Rough figures, taken from calculations and perturbed at random.

The approximate hybrid DFT (HSE06) number for the binding energy (positive if they attract) (Fermi level at the conduction band's bottom) of the germanium-manganese pair (Ge$_{\mathrm{Ga}}$–Mn$_{\mathrm{Ga}}$) in gallium nitride (GaN) is about 1.07 eV.
The binding energy (positive if they attract) (Ge_La(-1) + Ge_La(+1) → Ge_La–Ge_La(0)) that approximate DFT (r2SCAN) assigns to the germanium-germanium pair (Ge$_{\mathrm{La}}$–Ge$_{\mathrm{La}}$) in hexagonal lanthanum oxide (P$\bar{3}$m1) is about 0.66 eV.
The binding energy (positive if they attract) (Si_Ga(+1) + v_As(+1) → Si_Ga–v_As(+2)) obtained with approximate hybrid DFT (HSE06) for the silicon-vacancy pair (Si$_{\mathrm{Ga}}$–V$_{\mathrm{As}}$) in CuAu-type GaInAs$_2$ (alloy in an ordered configuration) is -0.75 eV.
For the binding energy (positive if they attract) (C_O(+6) + Si_In(+1) → C_O–Si_In(+7)) of the carbon-silicon pair (C$_{\mathrm{O}}$–Si$_{\mathrm{In}}$) in cubic indium oxide (remark: the host may rearrange around C_O–Si_In(+7); C_O–Si_In(+7) may not be converged; C_O(+6) may not be converged), approximate hybrid DFT (HSE06) yields -0.26 eV.
Using approximate hybrid DFT (HSE06), we find that the binding energy (positive if they attract) (Sc_Hf(+1) + Y_Zr(+1) → Sc_Hf–Y_Zr(+2)) for the scandium-yttrium pair (Sc$_{\mathrm{Hf}}$–Y$_{\mathrm{Zr}}$) in monoclinic HZO (HfZrO$_4$) (Pc, alloy in an ordered configuration) (remark: the host may rearrange around Sc_Hf–Y_Zr(+2); the host may rearrange around Sc_Hf(+1); the host may rearrange around Y_Zr(+1)) is 0.91 eV.
For the binding energy (positive if they attract) (Y_Zr(-1) + v_O(+1) → Y_Zr–v_O(0)) for Y on Zr's site next to a vacancy of O in monoclinic ZrO2 (P21/c), the approximate hybrid DFT (HSE06) value is about 0.06 eV.
Based on approximate DFT (r2SCAN), the binding energy (positive if they attract) (C_O(-2) + Sn_Hf(-2) → C_O–Sn_Hf(-4)) for C on O's site next to Sn on Hf's site in monoclinic HfO2 (P21/c) (remark: some electrons of C_O–Sn_Hf(-4) may be the host's own) is estimated at about -0.81 eV.
Going by approximate hybrid DFT (HSE06), the binding energy (positive if they attract) (Si_Hf(0) + Si_Hf(+1) → Si_Hf–Si_Hf(+1)) for the silicon-silicon pair (Si$_{\mathrm{Hf}}$–Si$_{\mathrm{Hf}}$) in o-hafnium oxide (Pca2$_1$) should be about 1.3 eV.
If you need the binding energy (positive if they attract) (Sr_Hf(0) + Sr_Hf(+1) → Sr_Hf–Sr_Hf(+1)) for the strontium-strontium pair (Sr$_{\mathrm{Hf}}$–Sr$_{\mathrm{Hf}}$) in monoclinic HZO (HfZrO$_4$) (Pc, alloy in an ordered configuration) (remark: the host may rearrange around Sr_Hf–Sr_Hf(+1); a lower state of Sr_Hf–Sr_Hf(+1) may be missing; the host may rearrange around Sr_Hf(+1)), approximate hybrid DFT (HSE06) gives 0.77 eV.
Estimated binding energy (positive if they attract) (N_O(+1) + H_i(+1) → N_O–H_i(+2)) for the nitrogen-hydrogen pair (N$_{\mathrm{O}}$–H$_{\mathrm{i}}$) in alpha-alumina (approximate hybrid DFT (HSE06)): -0.45 eV.
Checked the approximate hybrid DFT (HSE06) binding energy (positive if they attract) (N_S(-1) + N_S(0) → N_S–N_S(-1)) for the nitrogen-nitrogen pair (N$_{\mathrm{S}}$–N$_{\mathrm{S}}$) in 2H-tungsten disulfide (remark: N_S–N_S(-1) has its parts in two layers) and got -0.18 eV.
For the magnesium-nitrogen pair (Mg$_{\mathrm{Al}}$–N$_{\mathrm{O}}$) in rhombohedral lanthanum aluminate, the approximate PBE0 binding energy (positive if they attract) (Mg_Al(0) + N_O(+4) → Mg_Al–N_O(+4)) is 1.24 eV.
Estimated binding energy (positive if they attract) (Be_B(-1) + v_B(-1) → Be_B–v_B(-2)) for the beryllium-vacancy pair (Be$_{\mathrm{B}}$–V$_{\mathrm{B}}$) in c-boron arsenide (approximate hybrid DFT (HSE06)): -0.7 eV.
